Surrogate-model predictions

formula & case & functional & result \\
\hline
zinc-blende ZnSe & Be_Zn-Li_i pair & ML-HSE06 & energy released by the reaction Be_Zn(0) + Li_i(+1) → Be_Zn–Li_i(+1) 0.06 eV \\
monoclinic ZrO2 & Li at a site normally held by Zr in the first coordination shell of Zr at a site normally held by O & ML-estimated HSE06 & defect-pair binding energy for Li_Zr(-3) + Zr_O(+4) → Li_Zr–Zr_O(+1) 4.61 eV \\